Estimates, from a fitted model

Columns: ML-estimated ΔH_f [eV/atom]; ML-estimated atomic volume [Å³ per atom]; ML-estimated Debye characteristic temperature [kelvins]; ML-estimated thermal conductivity [W/(m K)]; ML-estimated shear modulus G [gigapascals]
bromine(V) oxide (Br2O5) is 0.03 15.94 222 2.2 11
Ag4Hf3Pt14 (C2/c, monoclinic) is -0.60 15.97 250 24 78
ZnH12SeO10 is -1.05 9.42 329 1.1 11
KTl2 is -0.17 33.3 118 11 8.0
cesium ditungstate (Cs2W2O7) is -2.32 17.43 219 1.3 22
nickel(II) metaphosphate (NiP2O6) is -2.20 11.40 557 5.8 51
Ca5Zn2Cr2I2N6 is -1.08 17.36 342 2.2 39
Tm4Ta2O11 is -3.70 12.42 410 2.1 80